Neural-network predictions for known or invented materials:

Q: What does ML-r2SCAN meta-GGA give for NdSeF in P4/nmm (remark: without LO-TO splitting)?
A: The top zone-centre optical mode is 306 cm^-1.

Q: What does ML-r2SCAN meta-GGA give for LaGa3BN5 in P3 (remark: without LO-TO splitting)?
A: The top zone-centre optical mode is 1085 cm^-1.

Q: What does ML-r2SCAN meta-GGA give for BaSr2AlO4F in I4/mcm (remark: without LO-TO splitting)?
A: The top zone-centre optical mode is 738 cm^-1.

Q: What does ML-HSE06 hybrid DFT give for C16H13IN2O in P-1 (remark: without LO-TO splitting)?
A: The top zone-centre optical mode is 3191 cm^-1.